Estimated by a model fitted to DFT

polar orthorhombic HfO2, complex of C in place of one O atom and W substituting for Hf / ML-HSE06 / pair binding energy (C_O(-1) + W_Hf(+1) → C_O–W_Hf(0)): 2.78 eV